tungsten manganese tin nitride (W<sub>2</sub>MnSnN) (P4/mmm, No. 123) | ML-r²SCAN | largest spin magnetic moment in an atom-centered sphere 2.91 Bohr magnetons